Surrogate-model predictions for known or invented materials (not first-principles results).

With ML-r2SCAN+rVV10 with HSE06 band edges, we obtain for monolayer SnSe on Pt(111) (remark: this method failed a lab check) a ΦBn of 0.87 eV.

Calculations on a film of tetragonal Ba₄As₂O(001) on orthorhombic BaSiO₃(001) with ML-r2SCAN+rVV10 with HSE06 band edges yield a valence-band edge of the film above that of the substrate of 3.87 eV.